monoclinic MnNbO4 (space group C2/m, No. 12) was studied in ML-r²SCAN+U, where its effective hole mass equals 4 m_e.

Within ML-r2SCAN meta-GGA, rhombohedral BeNiO3 (space group R-3, No. 148) is found to have an effective hole mass of 3 m_e.

triclinic O16H15Fe3 (space group P-1, No. 2) was studied in ML-r²SCAN+rVV10, where its effective hole mass equals 15 m_e.

KTl4Br5 (space group I4/m) was studied in ML-r²SCAN+rVV10, where its effective hole mass equals 0.6 m_e.

InGaF4 (space group Cc) was studied in ML-r2SCAN meta-GGA, where its effective hole mass equals 1.9 m_e.

monoclinic H11C14N2O2 (space group Cm, No. 8) was studied in ML-r²SCAN+rVV10, where its effective hole mass equals 6 m_e.

Within ML-r²SCAN+rVV10, triclinic Si17As6Se8S32 (space group P1, No. 1) is found to have an effective hole mass of 3.2 m_e.

trigonal TbCrCO6 (space group P-31c, No. 163) was studied in ML-r²SCAN+U, where its effective hole mass equals 5 m_e.

triclinic C3H4KN9O3 (space group P-1, No. 2) was studied in ML-r²SCAN+rVV10, where its effective hole mass equals 13 m_e.

tetragonal Lu2Ge12Se7S11 (space group P4_2/ncm, No. 138) was studied in ML-r²SCAN+rVV10, where its effective hole mass equals 1.0 m_e.

trigonal RbFeSnF6 (space group P312, No. 149) was studied in ML-r2SCAN meta-GGA, where its effective hole mass equals 6 m_e.

Within ML-r2SCAN meta-GGA, Sr2Ti3O8 (space group P-1) is found to have an effective hole mass of 4 m_e.

Fr2SiP2 (space group Ibam) was studied in ML-r²SCAN+rVV10, where its effective hole mass equals 0.9 m_e.

Within ML-r2SCAN meta-GGA, FrNb(SbO4)2 (space group C2/m) is found to have an effective hole mass of 4 m_e.

tetragonal In2GaCu3Hg6S12 (space group I-42m, No. 121) was studied in ML-r²SCAN+rVV10, where its effective hole mass equals 1.1 m_e.

Within ML-r2SCAN meta-GGA, orthorhombic YGa2IO8 (space group Cmmm, No. 65) is found to have an effective hole mass of 2.0 m_e.

Within ML-r²SCAN+U, Mg2Fe22O33 (space group P1) is found to have an effective hole mass of 9 m_e.

Within ML-r²SCAN, without spin-orbit coupling, averaged at 300 K, over all directions, monoclinic Cd2Ge2AsN3 (space group C2, No. 5) is found to have an avg. mh* of 0.6 m_e.

monoclinic Fe9Ge2P3O23 (space group C2/c, No. 15) was studied in ML-r²SCAN+U, where its effective hole mass equals 17 m_e.

Within ML-r²SCAN+rVV10, H15Se14S28F15 (space group I-42m) is found to have an effective hole mass of 4 m_e.

Within ML-r²SCAN+U, orthorhombic Mg14NiMnO16 (space group Pmmm, No. 47) is found to have an effective hole mass of 6 m_e.

Within an ML model of a calculation of effective masses (r²SCAN on HSE06's structure, without spin-orbit coupling), orthorhombic Cd2SnO4 is found to have an avg. mh* of 2.3 m_e.

Within an ML model of a calculation of effective masses (r²SCAN on HSE06's structure, without spin-orbit coupling), tetragonal Ga3AlN4 (space group P-4m2, No. 115) is found to have an avg. mh* of 1.2 m_e.

monoclinic Ga2Ti2Te7 (space group P2_1/c, No. 14) was studied in ML-r²SCAN, without spin-orbit coupling, averaged at 300 K, over all directions, where its avg. mh* equals 1.0 m_e.

Within ML-r²SCAN+U, trigonal NaNi(SO4)2 (space group P-3, No. 147) is found to have an effective hole mass of 5 m_e.

Within ML-r2SCAN meta-GGA, monoclinic La2MgNbO6 (space group P2_1/c, No. 14) is found to have an effective hole mass of 7 m_e.

Within ML-r2SCAN meta-GGA, orthorhombic ScTi2O4N (space group Cmcm, No. 63) is found to have an effective hole mass of 1.6 m_e.

monoclinic Cs6SrSnS6 (space group C2, No. 5) was studied in ML-r²SCAN+rVV10, where its effective hole mass equals 6 m_e.

Within ML-r²SCAN+rVV10, orthorhombic RhSCl (space group Pmmn, No. 59) is found to have an effective hole mass of 0.5 m_e.

monoclinic Ca2Ac2O2S3 (space group C2/m, No. 12) was studied in ML-r2SCAN meta-GGA, where its effective hole mass equals 1.4 m_e.

Within ML-r²SCAN+rVV10, monoclinic KCdSnBr5 (space group C2/c, No. 15) is found to have an effective hole mass of 0.9 m_e.

Within ML-r²SCAN+rVV10, rhombohedral As14Se13S8 (space group R-3, No. 148) is found to have an effective hole mass of 1.4 m_e.